Surrogate-model predictions

compound; space group; system; theory; result
monoclinic hafnium dioxide; P2₁/c; beryllium-oxygen pair (Be_Hf–Oᵢ); surrogate DFT-HSE06; binding energy (positive if they attract) (Be_Hf(0) + O_i(+1) → Be_Hf–O_i(+1)) 2.04 eV
HfZrO₄ (hafnium zirconate); Pc; copper-nitrogen pair (Cu_Zr–N_O), atomically ordered alloy; ML-DFT-HSE06; binding energy (positive if they attract) (Cu_Zr(-1) + N_O(+2) → Cu_Zr–N_O(+1)) 2.77 eV
diamond cubic elemental silicon; -; vacancy-manganese pair (Vac_Si–Mnᵢ); ML-DFT-HSE06; binding energy (positive if they attract) (v_Si(-1) + Mn_i(+1) → v_Si–Mn_i(0)) 2.86 eV
baddeleyite (zirconium oxide); -; fluorine-tellurium pair (F_O–Te_O); surrogate DFT-HSE06; binding energy (positive if they attract) (F_O(+1) + Te_O(+6) → F_O–Te_O(+7)) -0.58 eV
InGaZnO4; P2/m; Y on In's site next to a vacancy of In, an ordered alloy; ML-estimated DFT-HSE06; binding energy (positive if they attract) (Y_In(0) + v_In(-2) → Y_In–v_In(-2)) 0.23 eV
monoclinic gallia; -; iron-fluorine pair (Fe_Ga–Fᵢ); ML-DFT-HSE06; binding energy (positive if they attract) (Fermi level at the conduction band's bottom) -0.13 eV
4H-SiC; -; Mn atom occupying a C lattice site neighboring an O interstitial defect; ML-DFT-HSE06; binding energy (positive if they attract) (Mn_C(-1) + O_i(0) → Mn_C–O_i(-1)) 1.34 eV
alpha-aluminium oxide; -; beryllium-vacancy pair (Be_Al–Vac_Al); ML-DFT-HSE06; binding energy (positive if they attract) (Be_Al(+1) + v_Al(+2) → Be_Al–v_Al(+3)) 0.23 eV
hexagonal gallium mononitride; -; zirconium-gallium pair (Zr_Ga–Gaᵢ); surrogate DFT-HSE06; binding energy (positive if they attract) (Zr_Ga(+1) + Ga_i(+3) → Zr_Ga–Ga_i(+4)) -0.98 eV
α-quartz SiO2; P3221; B on Si's site next to Lu on Si's site; surrogate DFT-HSE06; binding energy (positive if they attract) (B_Si(0) + Lu_Si(+1) → B_Si–Lu_Si(+1)) 1.77 eV
zircon-type hafnium(IV) silicate; -; iron-indium pair (Fe_Hf–In_Hf); ML-estimated DFT-HSE06; binding energy (positive if they attract) (Fermi level at the valence band's top) -0.03 eV
wurtzite aluminium nitride; -; arsenic-sulfur pair (As_N–S_N); surrogate DFT-HSE06; binding energy (positive if they attract) (As_N(0) + S_N(+1) → As_N–S_N(+1)) -0.03 eV
hexagonal La2O3; P-3m1; B on La's site next to Ti on La's site; ML-DFT-HSE06; binding energy (positive if they attract) (B_La(-3) + Ti_La(-1) → B_La–Ti_La(-4)) 0.33 eV
α-germanium; -; arsenic substitutional paired with a vanadium substitutional; ML-DFT-HSE06; binding energy (positive if they attract) (between neutral defects) 1.43 eV
wurtzite zinc monoxide; -; germanium-yttrium pair (Ge_Zn–Y_Zn); surrogate DFT-HSE06; binding energy (positive if they attract) (Ge_Zn(0) + Y_Zn(+1) → Ge_Zn–Y_Zn(+1)) 0.2 eV
zincblende gallium monoarsenide; F-43m; hydrogen-lithium pair (Hᵢ–Liᵢ); ML-estimated DFT-HSE06; binding energy (positive if they attract) (H_i(+1) + Li_i(+1) → H_i–Li_i(+2)) -0.23 eV